# Approximate values from a learned model for real and hypothetical materials

Q: What does ML-r2SCAN with HSE06's shift give for amorphous Hf0.86W0.14O2.14 (remark: a learned potential made the glass; this method failed a lab check)?
A: The estimated Eg (Tauc) is 4.22 eV.